crystal & symmetry & case & method & lattice thermal diffusivity [mm²/s] \\
\hline
Sr2CaB2O6 & C2/m, #12 & at 300 K & ML-DFT-r2SCAN & 1.3 \\
Cu2AgSnP7 & P1 & at 300 K & ML-DFT-r2SCAN & 1.1 \\
SnTiMg3HfN6 & P21/c, #14 & at 300 K & ML-DFT-r2SCAN & 2.2 \\
Al8Zn5Ga3Te5As11 & P-1 & at 300 K & ML-r2SCAN+rVV10 & 7 \\
ordered In0.2Ga0.8Sb & R3m, #160 & at 300 K & ML-r2SCAN+rVV10 & 11 \\
Ga2Si2O7 & C2/c, #15 & at 300 K & ML-DFT-r2SCAN & 5 \\
ZrCaN2 & Pnma, #62 & at 300 K & ML-DFT-r2SCAN & 3.7 \\
HgCrH5 & P4/m & at 300 K & ML-r2SCAN+U & 1.9 \\
InGdCa3S6 & R-3c, #167 & at 300 K & ML-r2SCAN+rVV10 & 0.7 \\
In2Ba3Se6 & C2/c, #15 & at 300 K & ML-r2SCAN+rVV10 & 0.5 \\
LaPS4 & P-1, #2 & at 300 K & ML-r2SCAN+rVV10 & 1.2 \\
MgAl3AsP4 & P43212 & at 300 K & ML-DFT-r2SCAN & 6 \\
NiNaCs2F6 & C2/m, #12 & at 300 K & ML-r2SCAN+U & 0.6 \\
V2Te9 & C2/c, #15 & at 300 K & ML-r2SCAN+rVV10 & 0.7 \\
B2S & P21, #4 & at 300 K & ML-r2SCAN+rVV10 & 36 \\
NbIrMgO6 & P42nm, #102 & at 300 K & ML-DFT-r2SCAN & 2.6 \\